Properties predicted by machine learning for known or invented materials:

When Nb2Ni2GaSb (space group I-42d) is calculated with ML-DFT-r2SCAN, the hole effective mass is 1.06 m_0.

We ran ML-DFT-r2SCAN on AgCr2F7 (space group Pnma) and found that its hole effective mass is 14.4 m_0.

We ran ML-r²SCAN+rVV10 on CaMg3Hg2Se6 (space group Fdd2) and found that its hole effective mass is 1.27 m_0.

When Ge10H9Br4N3Pd (space group P21/m) is calculated with ML-r²SCAN+rVV10, the hole effective mass is 1.24 m_0.

We ran ML-DFT-r2SCAN on Cs2ZrCl2F4 (space group P21/c) and found that its hole effective mass is 12.7 m_0.

We ran ML-r²SCAN+rVV10 on P10H16Cl2N4 (space group C2/c) and found that its hole effective mass is 2.61 m_0.

When La2ZrO5 (space group Pnma) is calculated with ML-DFT-r2SCAN, the hole effective mass is 3.4 m_0.

When MgSrTi2N4 (space group P4mm) is calculated with ML-DFT-r2SCAN, the hole effective mass is 0.75 m_0.

When Nd7Se3S3Br9 (space group I-42m) is calculated with ML-r²SCAN+rVV10, the hole effective mass is 1.85 m_0.

We ran ML-DFT-r2SCAN on NaBe2(BO3)F2 (sodium beryllium borate fluoride) (space group C2) and found that its hole effective mass is 4.0 m_0.

We ran ML-DFT-r2SCAN on ordered Cs4.5Rb0.5AgCl6 (space group P-1) and found that its hole effective mass is 17.7 m_0.

We ran ML-r²SCAN+U on Ca2CoAlO5 (space group Pnma) and found that its hole effective mass is 1.94 m_0.